Q: What does ML-HSE06 + spin-orbit coupling give for the In0.5Al0.0625Ga0.4375P/InxGa1−xP (x = 0.5625) interface, pseudomorphic on GaAs(110) (remark: this method failed a lab check)?
A: The electron barrier from the first layer into the second layer is -0.09 eV.

Q: What does ML-r2SCAN+rVV10 give for Si32H26O8 (space group P-1)?
A: The predicted VBM–CBM gap is 1.94 eV.

Q: What does ML-r2SCAN+rVV10 give for MoSe4 (space group P4/mmm)?
A: The predicted VBM–CBM gap is 0.00 eV.

Q: What does ML-r2SCAN+rVV10 with HSE06 band edges give for the orthorhombic BaZnOS(110)/cubic BaO(100) interface?
A: The hole barrier from the film into the substrate is 0.46 eV.

Q: What does ML-r2SCAN meta-GGA give for a neutral vacancy on the Gd sublattice (VGd) in GdOS (space group I4/mmm) (Gd-rich growth conditions)?
A: The energy of formation is 10.36 eV.

Task: estimate the ML-r2SCAN+rVV10 with HSE06 band edges result for Ca-site Li (LiCa) in Ca5MgTe6 (space group C2/m) (optimal growth conditions for forming the defect) (remark: further charges may be stable).
Answer: formation energy for EF in the middle of the band gap -0.18 eV

Q: What does ML-r2SCAN meta-GGA give for the CoCu7Al2(114) surface (space group I4/mmm)?
A: The work function is 4.70 eV.

Task: estimate the ML-r2SCAN meta-GGA result for a-Si0.63Zr0.29Al0.08Ox (remark: a learned potential made the glass).
Answer: static relative permittivity 7.13

Q: What does an ML model of a learned potential give for a-Sb–Te (54 at.% Sb and 46 at.% Te)?
A: The dens. is 6.09 g/cc.

Task: estimate the ML-r2SCAN meta-GGA result for YVF8 (space group P21/m) (300 K).
Answer: kL (no isotope scattering) 1.36 W/(m K)

Task: estimate the ML-r2SCAN meta-GGA result for BaSr2Mn2Cl10 (space group I4/mmm) (300 K).
Answer: kL (no isotope scattering) 0.85 W/(m K)

Task: estimate the ML-RPBE result for the Zr5Al2C3(0001) surface (space group R-3m).
Answer: RPBE-calculated hydrogen adsorption energy ΔE_H* -1.31 eV

Task: estimate the ML-r2SCAN+rVV10 with HSE06 band edges result for AgMg(110) on HfGeO4(112) (scheelite structure).
Answer: electron barrier height 2.29 eV

Q: What does ML-r2SCAN meta-GGA give for the Cr_Ga + Ga_Cr antisite pair in GaCrF3 (space group P-1) (charge: 0)?
A: The formation energy of a close antisite pair is 1.97 eV.

Q: What does an ML model of a dielectric-dependent hybrid + spin-orbit coupling give for β-Al0.5Ga1.5O3/β-Al1.25Ga0.75O3 on β-AlGaO3(001) (remark: this method failed a lab check)?
A: The electron barrier from the first layer into the second layer is 0.79 eV.

Task: estimate the ML-r2SCAN meta-GGA result for Mg3IrO5 (space group Pmn21).
Answer: shear modulus 80 GPa

Task: estimate the ML-r2SCAN meta-GGA result for Ba2Au3In (space group Fmmm).
Answer: ħω_p 3.46 eV

Q: What does ML-HSE06 hybrid DFT give for MnWF6 (space group R-3)?
A: The predicted VBM–CBM gap is 2.27 eV.

Q: What does ML-r2SCAN+U give for ZnNi3O4 (space group Ama2)?
A: The hole effective mass mh* is 1.75 m₀.

Q: What does ML-HSE06 hybrid DFT give for CaYCuBi3Te12 (space group Pm)?
A: The predicted VBM–CBM gap is 0.00 eV.

Task: estimate the ML-r2SCAN+rVV10 result for a-La0.39Hf0.36Zr0.21Ta0.04Ox (remark: a learned potential made the glass).
Answer: dens. 7.23 g/cc

Task: estimate the ML-r2SCAN meta-GGA result for Ca3SiB6As2O13 (space group P-43m).
Answer: average electron effective mass 1.22 m₀

Task: estimate the ML-r2SCAN meta-GGA result for the La3BiO2(101) surface (space group I4/mmm).
Answer: work function 2.58 eV

Q: What does ML-r2SCAN meta-GGA give for WFe4Ni (space group F-43m)?
A: The ħω_p is 3.26 eV.